# Surrogate-model predictions for real and hypothetical materials

## melt-quenched amorphous SiO2-P2O5-Al2O3 (molar ratio 87.6:8.4:3.9)
ML-r²SCAN+rVV10 results
remark: a learned potential made the glass
modulus of elasticity: 65 GPa

## amorphous W70Nb23B7 oxynitride with 45% N
ML-r²SCAN+rVV10 results
remark: a learned potential made the glass
modulus of elasticity: 102 GPa

## melt-quenched amorphous HfO2-Al2O3-B2O3 (molar ratio 73.4:18.4:8.2)
ML-r²SCAN+rVV10 results
remark: a learned potential made the glass
modulus of elasticity: 143 GPa

## melt-quenched amorphous In2O3-SiO2-GeO2 (molar ratio 50.4:43.6:6)
ML-r²SCAN+rVV10 results
remark: a learned potential made the glass
modulus of elasticity: 93 GPa

## amorphous In73Si16Ge11 oxide
ML-r²SCAN+rVV10 results
remark: a learned potential made the glass
modulus of elasticity: 97 GPa

## melt-quenched amorphous H65C22P13 (2.179 g/cc)
ML-r²SCAN+rVV10 results
remark: a learned potential made the glass
modulus of elasticity: 141 GPa

## melt-quenched amorphous Hf0.61Si0.2Zr0.19O1.61N0.26
ML-r²SCAN+rVV10 results
remark: a learned potential made the glass
modulus of elasticity: 137 GPa

## melt-quenched amorphous Si0.64Sr0.22Ba0.14O1.52N0.08
ML-r²SCAN+rVV10 results
remark: a learned potential made the glass
modulus of elasticity: 63 GPa

## melt-quenched amorphous Si44Ni37N19 (2.580 g/cc)
ML-r²SCAN+rVV10 results
remark: a learned potential made the glass
modulus of elasticity: 167 GPa

## melt-quenched amorphous In2O3-Ga2O3 (44 mol% Ga2O3, balance In2O3)
ML-r²SCAN+rVV10 results
remark: a learned potential made the glass
modulus of elasticity: 112 GPa

## melt-quenched amorphous Se43Te32Al25
ML-r²SCAN+rVV10 results
remark: a learned potential made the glass
modulus of elasticity: 23.7 GPa

## amorphous Co74P22Fe4
ML-r²SCAN results
remark: a learned potential made the glass; the modulus is about 15% above a fully relaxed glass's
modulus of elasticity: 166 GPa

## melt-quenched amorphous Al2O3-CaO-B2O3 (molar ratio 46.7:36.1:17.2)
ML-r²SCAN+rVV10 results
remark: a learned potential made the glass
modulus of elasticity: 92 GPa

## melt-quenched amorphous Te63Si23Ge8Ga6
ML-r²SCAN+rVV10 results
remark: a learned potential made the glass
modulus of elasticity: 19.6 GPa

## melt-quenched amorphous In2O3-SnO2-ZnO-ZrO2 (molar ratio 26.6:31.6:29.1:12.7)
ML-r²SCAN+rVV10 results
remark: a learned potential made the glass
modulus of elasticity: 113 GPa

## a-Co93In7
ML-r²SCAN results
remark: a learned potential made the glass; the modulus is about 15% above a fully relaxed glass's
modulus of elasticity: 140 GPa

## melt-quenched amorphous Al2O3-MgO-GeO2 (molar ratio 29.9:48.1:22.1)
ML-r²SCAN+rVV10 results
remark: a learned potential made the glass
modulus of elasticity: 124 GPa

## amorphous Co66La22N12
ML-r²SCAN results
remark: a learned potential made the glass; the modulus is about 15% above a fully relaxed glass's
modulus of elasticity: 77 GPa

## melt-quenched amorphous Ge41Ca39S20
ML-r²SCAN+rVV10 results
remark: a learned potential made the glass
modulus of elasticity: 50.8 GPa

## melt-quenched amorphous Al0.81Hf0.19O0.78N0.54
ML-r²SCAN+rVV10 results
remark: a learned potential made the glass
modulus of elasticity: 181 GPa

## amorphous As47Ga17S27Se9
ML-r²SCAN+rVV10 results
remark: a learned potential made the glass
modulus of elasticity: 30.2 GPa

## melt-quenched amorphous SiO2-B2O3-CaO-Al2O3 (molar ratio 63.1:17.3:17.9:1.8)
ML-r²SCAN+rVV10 results
remark: a learned potential made the glass
modulus of elasticity: 55 GPa

## melt-quenched amorphous La2O3-ZrO2-SiO2-BaO (molar ratio 24.2:41:23.6:11.2)
ML-r²SCAN+rVV10 results
remark: a learned potential made the glass
modulus of elasticity: 85 GPa

## melt-quenched amorphous ZrO1.02N0.65
ML-r²SCAN+rVV10 results
remark: a learned potential made the glass
modulus of elasticity: 151 GPa